Rough figures, taken from calculations and perturbed at random

With approximate HSE06, we obtain for Zr on the Al sublattice as a nearest neighbour of an interstitial H atom in alpha-Al2O3 a location of ε(0/-1) above the valence band edge of 6.9 eV.